However they are worded, all statements below give machine-learned estimates of the named method's results, not calculations or measurements. Some random noise has been added.

The entry for substitutional B at the Ge(111) face beneath a layer of TiSi (FeB type) (remark: an idealized interface) records the ML-r2SCAN segregation energy (dopant energy at the best interface site minus that inside the semiconductor) as -1.2 eV.
Using ML-r2SCAN, we find that the interfacial work of separation for the Pd(001)-on-W2C(111) (ζ-Fe2N structure) interface carrying B at 0.93 monolayer coverage (remark: not checked against measurements) is about 2.92 J/m2.
Q: What is the ML-HSE06 binding energy (separated minus paired, all defects neutral) for Na at an interstitial site as a nearest neighbour of the N_i defect in La2O3? A: 3.9 eV.
For the film-substrate work of separation (including relaxation, with the impurity remaining on the surface where it is more stable) for Ni(001) on X2 oxyorthosilicate-type Y2SiO5(-111) with Cl at a dose of 1.2e15 cm^-2 trapped beneath the film (remark: not checked against measurements), the ML-r2SCAN value is about 0.6 J/m².
For a system consisting of the N interstitial with Ba occupying one W site as its nearest neighbour in WS2 (P63/mmc), the ML-HSE06 neutral complex binding energy is 1.4 eV.
System: the Ca5Ge3 (relaxed from COD 1525750)/SiGe(001) interface with Ru at an interstitial site (remark: an idealized interface); functional: ML-r2SCAN; segregation energy per dopant atom: -0.8 eV.
System: the Mo interstitial immediately neighbouring the Zn interstitial in monoclinic ZrO2 (remark: all defects neutral); functional: ML-HSE06; pairwise binding energy: 0.61 eV.
The ML-HSE06 result for the neutral binding energy (referenced to the two isolated neutral defects, positive if pairing is favoured) of a pair of adjacent defects in germanium comprising the Pt-on-Ge substitution and one Hf atom in place of a host Ge atom is 1.34 eV.
Density functional theory with ML-HSE06 puts the pair binding strength (energy by which the neutral pair lies below its separate neutral constituents) for a pair of adjacent defects in AlAs (F-43m) comprising interstitial Li and O on the As sublattice at 0.14 eV.
For a complex of N at an interstitial site and Na at an interstitial site at nearest-neighbour separation in SiGe, we find the ML-HSE06 binding energy (separated minus paired, all defects neutral) to be 1.7 eV.
For the Zr5Si3/Si(111) interface with an interstitial Ru atom (remark: an idealized interface), we find the ML-r2SCAN solute segregation energy (energy with the dopant at its preferred interface site less that with it in the semiconductor) to be -3.14 eV.
For the pair binding energy (neutral charge states, negative if unbound) for the S interstitial with a single Mn atom replacing Sn as its nearest neighbour in SnO2 (P42/mnm), the ML-HSE06 value is 1.5 eV.
Method: ML-HSE06; property: total neutral-cluster binding energy; structure: a monovacancy with one Sb and one C substituted in its first shell in germanium; value: 2.1 eV.
[ML-HSE06] The neutral-pair binding energy for the C interstitial and one Hf atom in an interstitial position on neighbouring sites in SiC (F-43m) is 2.13 eV.
System: substitutional Te on the Ge site at the buried interface of Zr-covered Ge(111) (remark: an idealized interface); functional: ML-r2SCAN; interface segregation energy: -2.4 eV.
The entry for the vacancy-dopant cluster NGaV in silicon records the ML-HSE06 total binding energy (energy released on assembling the neutral cluster from isolated neutral defects) as about 3.7 eV.
Turning to an interstitial Ta atom attached to a complex of one vacancy and three S on adjoining lattice sites in silicon, the ML-HSE06 incremental binding energy (separate cluster and interstitial minus the combined complex, all neutral) amounts to 1.76 eV.
